Machine-learning estimates for known or invented materials (not first-principles results):

With ML-DFT (r2SCAN), we obtain for B2Ni7Sc3 (space group Cmmm) an average speed of sound of 3.68 km s⁻¹.
With ML-r²SCAN+U, we obtain for CaCoF6K (space group P212121) an energetic preference for ferromagnetism over the lowest-lying alternative ordering of -3 meV per magnetic atom.
Calculations on Ca7F16Mg (space group P42/mnm) with ML-DFT (r2SCAN) yield an average speed of sound of 3.76 km s⁻¹.
With ML-r²SCAN+rVV10, we obtain for Fm-3m ThSe(100) on Fdd2 PtF4(100) a shortest nearest-neighbour distance across the interface of 2.11 angstrom.
Calculations on AsCaLi (space group P4/nmm) with ML-DFT (r2SCAN) yield a vibrational contribution to the free energy at 100 K of 36.6 meV per atom.
Calculations on an Ar(110) (Fm-3m)/RbSmO2(10-14) (R-3m) heterostructure with ML-r²SCAN+rVV10 with HSE06 band edges (remark: 4f levels left out) yield a CBM of Ar relative to RbSmO2 of -0.91 eV.
Calculations on O4TaV (space group P-1) with ML-hybrid DFT (HSE06) yield an energetic preference for ferromagnetism over the lowest-lying alternative ordering of -8 meV per magnetic atom.
Calculations on Fe2H16LiMg4Na3 (space group Pbam) with ML-DFT (r2SCAN) yield a 13 component of the elastic stiffness tensor in Voigt notation of 23 GPa.
Calculations on AsBSeSi (space group P3m1) with ML-r²SCAN+rVV10 and r²SCAN yield a maximum longitudinal piezoelectric modulus e of 0.15 C m⁻².
Calculations on B6BeLaZnZr (space group C2/m) with ML-DFT (r2SCAN) yield a 33 component of the elastic stiffness tensor in Voigt notation of 324 GPa.
With ML-r²SCAN with HSE06's shift, we obtain for Si0.71Al0.29O1.693N0.108 glass (remark: a learned potential made the glass; this method failed a lab check) a refractive index n at λ = 633 nm of 1.540.
Calculations on C3Ga7Sb2TiZr3 (space group P3) with ML-DFT (r2SCAN) yield an ε″ (interband, 2 eV) of 22.9.
Calculations on H24N6O2Sn24 (space group P-1) with ML-r²SCAN with spin–orbit coupling yield a conduction-band spin-splitting coefficient α of 0.0000 eV Å.
Calculations on Sr11Re4O24 (space group I41) with ML-DFT (r2SCAN) yield a Fermi-level DOS including spin-orbit effects of 0.181 per eV per atom.
Calculations on the CdS(0001)/PdCu3 interface with ML-r²SCAN with HSE06 band edges (remark: this method failed a lab check) yield a p-type Schottky barrier height of 1.75 eV.
With ML-DFT (r2SCAN), we obtain for MgMn8Pd6 (space group R-3) a minimum unscreened plasma frequency of 2.54 eV.